crystal  symmetry  case  method  remark  result
a-Fe61W12Ta6B21  -  -  ML-r2SCAN  a learned potential made the glass  density 10.2 g/cm³
NaSr2UF8  I4/mmm  -  ML-r2SCAN+U+rVV10  -  hole mass 27 m_e
InRhS3  R3c  -  ML-HSE06  -  estimated band gap 1.6 eV
ordered Ga0.25Al0.75P  P-43m  vanadium at the Ga position, Δμ at the growth limit of lowest defect ΔHf  ML-r2SCAN with HSE06 band edges  further charges may be stable  formation energy with Fermi level in mid gap 1.5 eV
Mg2Cd3Te5I5Cl5  Imma  -  ML-HSE06  -  estimated band gap 1.4 eV
In0.75Al0.25As0.3125P0.125Sb0.5625/HgMgTe (Hg content 43.75%) interface, pseudomorphic on ZnTe(001)  -  -  ML-HSE06 with spin–orbit coupling  this method failed a lab check  electron barrier from the first layer into the second 0.3 eV
Gd2SrO4  Cmce  (311) surface, from the bulk band edges  ML-r2SCAN  -  ionization energy 4.8 eV
non-crystalline 73SiO2·27ZrO2  -  -  ML-r2SCAN+rVV10  a learned potential made the glass  Young's modulus 69 GPa
amorphous Ga9S91  -  -  ML-r2SCAN+D3  a learned potential made the glass  estimated gap without tail states 2.0 eV
Lu3Si5 on 3C-SiC(001)  -  -  ML-r2SCAN  -  interface energy 1.7 J/m²
PtS (100) (Fm-3m) covered by CuMnAs (001) (P4/nmm)  -  -  ML-r2SCAN+rVV10 with HSE06 band edges  this method failed a lab check  electron barrier 0.7 eV
InAs0.9375P0.0625/Al0.875Ga0.125Sb on InP(110)  -  -  ML-HSE06 with spin–orbit coupling  this method failed a lab check  hole barrier from the first layer into the second -0.4 eV
AgNbO3/BaSnO3 interface, pseudomorphic on YInO3(001)  -  -  an ML model of a dielectric-dependent hybrid with spin–orbit coupling  this method failed a lab check  electron barrier from the first layer into the second 0.1 eV
Ga2AsSb with an amorphous B0.9Al0.1O1.5 overlayer  -  -  ML-r2SCAN with hybrid band edges  a learned potential made the glass; this method failed a lab check  electron barrier 4.5 eV
amorphous Sb52Sc44Y4 oxide  -  -  an ML model of a learned potential  -  density 4.4 g/cm³
ZnSeO4·5H2O  P-1  (011) surface, from the bulk band edges  ML-HSE06  -  ionization energy 8.5 eV
La3Be4Al3Ni3Sn2  Pmm2  -  ML-r2SCAN  -  plasma frequency 3.2 eV
In0.5Al0.4375Ga0.0625As/InAs interface, pseudomorphic on GaSb(001)  -  -  ML-HSE06 with spin–orbit coupling  this method failed a lab check  electron barrier from the first layer into the second -0.5 eV
Mg3Sc12V4Zn5Ru6  P4mm  -  ML-r2SCAN  -  bulk modulus 91 GPa
Al7Si4Sn3O20  R-3m  -  ML-HSE06  -  electronic permittivity 3.4
La5Y3Sb8  R-3m  -  ML-r2SCAN+rVV10  -  estimated band gap 0.0 eV
Ru5B2(311) surface  C2/c  -  ML-r2SCAN  -  surface energy 2.6 J/m2
SrMg2S3  P-3m1  neutral missing S atom, μ_S at the S-rich limit  ML-r2SCAN  -  formation energy 4.8 eV
NiAl (110)/AlPO4 (10−12)  -  -  ML-r2SCAN+rVV10 with HSE06 band edges  -  electron barrier 2.8 eV
β-Al0.75In0.5Ga0.75O3/β-Al1.5In0.5O3 on β-Ga2O3(001)  -  -  an ML model of a dielectric-dependent hybrid with spin–orbit coupling  this method failed a lab check  electron barrier from the first layer into the second 0.8 eV
Cd2Ta2O7  Fd-3m  (211) surface  ML-r2SCAN+rVV10  -  surface energy 1.8 J/m2
amorphous Ni66Ga34 oxide  -  -  ML-r2SCAN+rVV10  a learned potential made the glass  density 5.4 g/cm³
non-crystalline 67.5TiO2·26.5Ga2O3·6Y2O3  -  -  ML-HSE06  a learned potential made the glass  estimated gap with tail states 4.2 eV
Ca2O(OH)2  P-3m1  -  ML-r2SCAN+rVV10  -  mean electron effective mass 0.5 m_e
LuNiSi  Pnma  -  ML-r2SCAN  -  formation energy -0.9 eV/atom
GaN with an amorphous B0.7Y0.3O1.5 overlayer  -  -  ML-r2SCAN with hybrid band edges  a learned potential made the glass; this method failed a lab check  electron barrier 3.4 eV
LiTl2PtF6  Fm-3m  -  ML-r2SCAN+U  -  mean electron effective mass 2.2 m_e